Estimates for ideal, clean interfaces

Crystal	Functional	Remark	Work of separation [J/m²]
NaCl-type HoS(100)/α-Al(111) interface	estimated r2SCAN+rVV10	-	1.23
monoclinic InTaO₄(110)/orthorhombic MgSiN₂(010) interface	estimated r2SCAN+rVV10	-	2.29
Pnnm PtGe2(010) on Fm-3m LaTe(100)	estimated r2SCAN+rVV10	-	1.56
Ta-terminated aluminium diboride-type TaB₂(0001) with a CuZn(110) overlayer	estimated r2SCAN+rVV10	this method has passed no lab check, and failed one on pairs that react	3.99
Ga₂O₃(100) (β-gallia type) with a Nb(110) overlayer	estimated r2SCAN+rVV10	this method failed a lab check: a work of adhesion's change between two substrates	1.66
tetragonal Mn₂Au(103)/hexagonal Nd₂O₃(0001) interface	estimated r2SCAN+rVV10	this method failed a lab check: work of separation	1.32
orthorhombic PdF₄(100)/tetragonal La₂Pd₂O₅(110) interface	estimated r2SCAN+rVV10	-	2.75
rutile-type IrO₂(110) with a Re(0001) overlayer	estimated r2SCAN+rVV10	this method has passed no lab check, and failed one on pairs that react	3.49
CsCl-type ErMg(111)/cubic InSb(111)A interface	estimated r2SCAN+rVV10	this method failed a lab check: work of separation	2.26
hexagonal close-packed Os(10-11)/cubic YIr₂(111) interface	estimated r2SCAN+rVV10	-	4.55
tetragonal MoSi₂(110)/cubic GaP(110) interface	estimated r2SCAN+rVV10	this method failed a lab check: work of separation	1.61
Ibam Ti6Ge5(110) on Fm-3m TiN(100)	estimated r2SCAN+rVV10	-	1.85
tetragonal LuPO₄(100)/cubic GaSb(110) interface	estimated r2SCAN+rVV10	-	0.62
tetragonal ZnSnP₂(110)/InSe(0001) (P6₃/mmc) interface	estimated r2SCAN+rVV10	-	0.2
lithiophosphate-type Li₃PO₄(010) with a Zr(0001) overlayer	estimated r2SCAN+rVV10	this method failed a lab check: a work of adhesion's change between two substrates	0.95
rhombohedral InF₃(01-12)/layered hexagonal MgMoN₂(10-10) interface	estimated r2SCAN+rVV10	-	1.56
Pm-3n V3Ge(111) on P-3m1 CaI2(0001)	estimated r2SCAN+rVV10	this method failed a lab check: work of separation	0.43
cubic Nb₃Pt(110)/hexagonal Zn(0001) interface	estimated r2SCAN+rVV10	-	3.37
C2/m Nb6C5(021) on I4/mmm Hf3Te2(001)	estimated r2SCAN+rVV10	-	1.02
I-4 ZnGa2Se4(001) on Fm-3m LiF(100)	estimated r2SCAN+rVV10	-	0.39
thortveitite-type Y₂Si₂O₇(110) with an AgMg(110) overlayer	estimated r2SCAN+rVV10	this method failed a lab check: a work of adhesion's change between two substrates	1.05
tetragonal CuAl₂(110)/β-Co(100) interface	estimated r2SCAN+rVV10	-	4.02
I4/mcm Ta2B(001) on P4/nmm BaHfN2(001)	estimated r2SCAN+rVV10	this method failed a lab check: work of separation	1.34
cubic CoSi₂(111)/hexagonal NbN(10-10) interface	estimated r2SCAN+rVV10	-	2.02